Output of a DFT surrogate

ML-r2SCAN meta-GGA run on amorphous Co59Ta32C9 (remark: a learned potential made the glass) finished: volumetric mass density = 12.5 g/cm^3
ML-r²SCAN+rVV10 run on amorphous Zn69Si25W6 oxide (remark: a learned potential made the glass) finished: volumetric mass density = 4.8 g/cm^3
ML-r²SCAN+rVV10 run on 57HfO2-21ZrO2-19TiO2-3GeO2 glass (mol%) (remark: a learned potential made the glass) finished: volumetric mass density = 7.5 g/cm^3
ML-r²SCAN+rVV10 run on amorphous Ge35Sb12Te53 (remark: a learned potential made the glass) finished: volumetric mass density = 5.6 g/cm^3
ML-r²SCAN+rVV10 run on Si0.56Zr0.44O1.581N0.279 glass (remark: a learned potential made the glass) finished: volumetric mass density = 3.8 g/cm^3
ML-r²SCAN+rVV10 run on amorphous Al51Hf49 oxynitride with 41% N (remark: a learned potential made the glass) finished: volumetric mass density = 7.0 g/cm^3
ML-r²SCAN+rVV10 run on As58Ge23Se19 glass (remark: a learned potential made the glass) finished: volumetric mass density = 4.8 g/cm^3
ML-r²SCAN+rVV10 run on 23Ta2O5-20.9Al2O3-33.1HfO2-23SiO2 glass (mol%) (remark: a learned potential made the glass) finished: volumetric mass density = 6.1 g/cm^3
ML-r²SCAN+rVV10 run on 67.7SiO2-18.5SrO-11.3ZrO2-2.6Al2O3 glass (mol%) (remark: a learned potential made the glass) finished: volumetric mass density = 3.1 g/cm^3
ML-r²SCAN+rVV10 run on amorphous In54Zn32Hf11Sn3 oxide (remark: a learned potential made the glass) finished: volumetric mass density = 6.9 g/cm^3
ML-r²SCAN+rVV10 run on Si0.86Ba0.14O0.252N1.072 glass (remark: a learned potential made the glass) finished: volumetric mass density = 3.4 g/cm^3
ML-r2SCAN meta-GGA run on glassy Ti71Mo16Si7W6 (remark: a learned potential made the glass) finished: volumetric mass density = 6.3 g/cm^3
ML-r²SCAN+rVV10 run on 77.3ZnO-10.4Lu2O3-7.4Al2O3-4.9Ga2O3 glass (mol%) (remark: a learned potential made the glass) finished: volumetric mass density = 6.0 g/cm^3
ML-r²SCAN+rVV10 run on 77.1HfO2-11.5MgO-4.2Al2O3-7.3ZrO2 glass (mol%) (remark: a learned potential made the glass) finished: volumetric mass density = 8.4 g/cm^3
ML-r²SCAN+rVV10 run on 63.4SiO2-29ZrO2-7.5Al2O3 glass (mol%) (remark: a learned potential made the glass) finished: volumetric mass density = 3.1 g/cm^3
ML-r²SCAN+rVV10 run on amorphous Al48Si45B7 oxide (remark: a learned potential made the glass) finished: volumetric mass density = 2.5 g/cm^3